Properties predicted by machine learning for real and hypothetical materials (not simulated directly):

LaRhZn4 (space group P-6m2) was studied in ML-r²SCAN, where its electron-phonon resistivity at 300 K equals 40.0 μΩ cm.
Within ML-r2SCAN+rVV10, La2YHf4Mo8 (space group C2/m) is found to have a ΔHf of 0.00 eV atom⁻¹.
PtSn4 deposited on CdSe(0001) was studied in ML-r2SCAN with HSE06 band edges (remark: this method failed a lab check), where its electron injection barrier equals -0.07 eV.
Y3AsN4(111) surface (space group I-43m) (from the bulk band edges) was studied in ML-r²SCAN, where its ionization energy equals 3.47 eV.
trigonal CaZn2P2(0001) grown on TiSi2(021) (Cmcm) was studied in ML-r2SCAN+rVV10 (remark: this method failed a lab check), where its work of separation equals 1.11 J/m².
an InAsP (P fraction 0.875)/Hg0.0625Mg0.9375S0.6875Te0.3125 heterostructure, pseudomorphic on In0.25Al0.75As(001) was studied in ML-HSE06 with spin–orbit coupling (remark: this method failed a lab check), where its CBM of Hg0.0625Mg0.9375S0.6875Te0.3125 relative to InAs0.125P0.875 equals 0.66 eV.
AgInTeS(221) surface (space group Cc) was studied in ML-r2SCAN+rVV10, where its specific surface energy equals 0.47 J/m².
zirconium tantalum hafnium titanium oxide glass (Zr0.33Ta0.32Hf0.26Ti0.09O2.16) was studied in ML-r2SCAN with HSE06's shift (remark: a learned potential made the glass; this method failed a lab check), where its estimated optical gap E_opt from Tauc extrapolation equals 4.59 eV.
Cu3Mg5CoO9(40-1) surface (space group P-1) was studied in ML-r²SCAN, where its r²SCAN ΔE_ads(N) equals 2.49 eV.
Sr3Bi2Se6(31-2) surface (space group C2/m) was studied in ML-r2SCAN+rVV10, where its ionization energy equals 4.84 eV.
Within ML-r²SCAN, In8MnAl (space group Cmmm) is found to have a shear modulus G of 12.2 GPa.
Within ML-HSE, RbCuVCl6 (space group C2) is found to have an estimated VBM–CBM gap of 2.40 eV.